# A fitted model's guesses for known or invented materials (not first-principles results)

formula	symmetry	case	functional	result
Ru$_2$IrB$_2$	#127	(201) surface	ML-r2SCAN	work function 5.16 eV
C$_{12}$H$_{12}$CuN$_2$O$_6$S	#15	-	ML-HSE06	predicted band gap 3.66 eV